Rough figures, taken from calculations and perturbed at random.

Within the approximate r2SCAN (VASP, relaxed) approximation, the E_seg (bulk → site) for substitutional Sn at the Ge site with 3 Ti and 2 Si neighbours (site 5) in the amorphous layer of the a-Ti₀.₃₃(Si,Ge)0.67/Si₀.₅Ge₀.₅ contact (sample 3) takes the value -0.40 eV.
The E_seg (bulk → site) obtained with approximate HSE06 + spin-orbit coupling for a-Ti₀.₅₀(Si,Ge)0.50/Si₀.₅Ge₀.₅ contact sample #16 with Si-site B (plane 1, site #3, neighbors 2 × Ti, 1 × Ge, 2 × Si) is about -0.68 eV.
The short answer is that the approximate r2SCAN (VASP, relaxed) E_seg (bulk → site) for Si₀.₅Ge₀.₅ contacted by an amorphous Ti₀.₃₃(Si,Ge)0.67 film incorporating arsenic on silicon site 7 (adjacent to 4 Ti, 2 Ge and 2 Si, sample 4) is -0.78 eV.
For S_Si at the a-Ti₀.₅₀Si₀.₅₀/Si interface (wide sample 2, layer 1, site 7, nearest neighbors: 4 Ti, 3 Si), the approximate r2SCAN (VASP, unrelaxed) E_seg (bulk → site) is about -0.9 eV.
Going by approximate HSE06 + spin-orbit coupling, the E_seg (bulk → site) for Si₀.₅Ge₀.₅ contacted by amorphous Ti₀.₅₀(Si,Ge)0.50 (sample 3) with B in place of Ge at site 3 of plane 4 (neighboring atoms: 3 Ge, 1 Si) should be -0.41 eV.
The approximate HSE06 + spin-orbit coupling data give the E_seg (bulk → site) for In for Si in plane 1 (site 2, with 1 Ti, 2 Ge and 2 Si as neighbours) at a contact of amorphous Ti0.33(Si,Ge)0.67 on Si0.5Ge0.5, sample 2 as -0.7 eV.
The approximate r2SCAN (VASP, relaxed) functional places the E_seg (bulk → site) for the Ga dopant occupying Si site 2 in layer 3 of an amorphous Ti₀.₃₃(Si,Ge)0.67 contact to Si₀.₅Ge₀.₅ (1 Ge and 3 Si nearest neighbors, sample 4) at about -0.8 eV.
Question: For substitutional Al on Si site 4 (1 Ti and 4 Si neighbors) in layer 3 of the a-Ti₀.₅₀Si₀.₅₀/Si interface (sample 1), what is the E_seg (bulk → site) in approximate r2SCAN (VASP, relaxed)? Answer: -1.1 eV.
The approximate r2SCAN (VASP, relaxed, force limit: 0.01) number for the E_seg (bulk → site) of the B-doped a-Ti₀.₅₀Ge₀.₅₀/Ge contact (sample 1, dopant on Ge site 2 in plane 2, with 4 Ge neighbors) is about 0.22 eV.
For substitutional S on Si site 4 (2 Ti and 4 Si neighbors) in layer 2 of the a-Ti₀.₅₀Si₀.₅₀/Si interface (sample 6), the E_seg (bulk → site) expected from approximate r2SCAN (VASP, relaxed) is -0.9 eV.
